Cd4BeO5 [Cmc2_1, No. 36] was studied in ML-r2SCANh (remark: without LO-TO splitting), where its top zone-centre optical mode equals 717 1/cm.